# Learned estimates of DFT results for real and hypothetical materials (not simulated directly)

Task: estimate the ML-r²SCAN+rVV10 result for P63/mmc Sr(10-10) on I-42d CuBS2(101) (remark: this method failed a lab check).
Answer: work of separation 1.90 J m-2